LaScO3/BaSnO3 heterojunction, coherently strained to (001)-oriented BaHf0.25Sn0.75O3 by an ML model of a dielectric-dependent hybrid + spin-orbit coupling (remark: this method failed a lab check) → conduction band discontinuity ΔEc (positive if higher in BaSnO3) -3.52 eV
CoCrErSi2 (Cmme, #67), (310)-oriented surface by ML-DFT (r2SCAN) → work function Φ 4.04 eV
KSb5O13 (R-3m, #166) by ML-DFT (r2SCAN) (remark: without LO-TO splitting) → maximum zone-center phonon frequency (no LO-TO splitting) 869 cm⁻¹
1L-WS2/HfTe2 by ML-r2SCAN+rVV10 → unrelaxed work of separation W_sep 0.26 J/m^2
IrAsS (R3m, #160), temperature: 300 by ML-r2SCAN+D4 → r2SCAN-BTE orientationally averaged lattice thermal conductivity at 300 K in the isotopically pure limit 56 W m⁻¹ K⁻¹
Mo3BN5 (P6_3/mmc, #194), neutral vacant nitrogen site, N-rich regime by ML-DFT (r2SCAN) → formation energy 1.94 eV
PrHo3S6 (P21/m), (001) surface, from the bulk band edges by ML-hybrid DFT (HSE06) (remark: 4f levels left out) → VBM depth below vacuum 5.49 eV
LaOBr (001)/Ce (111) interface by ML-r2SCAN+rVV10 (remark: this method failed a lab check) → ideal work of separation (W_sep) 0.51 J/m^2
AlAs1−xPx (x = 0.125)/InxAl1−xAs (x = 0.8125) heterojunction, coherently strained to (001)-oriented InP by ML-HSE06 + spin-orbit coupling (remark: this method failed a lab check) → valence band discontinuity ΔEv (positive if higher in AlAs0.875P0.125) -0.39 eV
amorphous SiO2/HfO2 with a mixed-oxide dipole layer (75% Lu, 25% Mg) by ML-DFT (r2SCAN) (remark: a learned potential made the glass; this method failed a lab check; the HfO2 is largely crystalline) → threshold voltage shift -0.264 V
RuO2 (100)/Pb (111) interface by ML-r2SCAN+rVV10 (remark: this method failed a lab check) → ideal work of separation (W_sep) 1.23 J/m^2
VNi2Ga/GaP (100) metal-semiconductor junction by ML-r2SCAN with HSE06 band edges (remark: this method failed a lab check) → electron barrier height 1.10 eV
Al2ZnSiAs4 (P222_1, #17), (101)-oriented surface by ML-DFT (r2SCAN) → meta-GGA (r2SCAN) adsorption energy for *O -0.55 eV
SrHfO3/BiScO3 heterojunction, coherently strained to (001)-oriented SrZr0.5Ti0.5O3 by an ML model of a dielectric-dependent hybrid + spin-orbit coupling (remark: this method failed a lab check) → conduction band discontinuity ΔEc (positive if higher in BiScO3) -1.60 eV
TaAl3/ZnO (10-10) metal-semiconductor junction by ML-DFT (r2SCAN) → specific interfacial energy -2.17 J/m^2
melt-quenched amorphous 63.3ZnO·13In2O3·23.7WO3 by ML-r2SCAN+rVV10 (remark: a learned potential made the glass) → mass density ρm 6.38 g/cm3